## 1L HfS₂/As(0001) interface
ML-r²SCAN+rVV10 with HSE06 band edges results
remark: this method failed a lab check
ΦBn: 0.24 eV